Learned estimates of DFT results for materials that may not exist.

| compound | space group | theory | result |
|---|---|---|---|
| Pd<sub>3</sub>La<sub>2</sub>Si | Pmm2, #25 | ML-r2SCAN | visible light transmission (VLT) through a 10 nm film 33.6 % |
| FeMoSrP<sub>2</sub> | I-4m2, #119 | ML-r2SCAN | Fermi velocity v<sub>F</sub> (rms) 3.05 ×10⁵ m/s |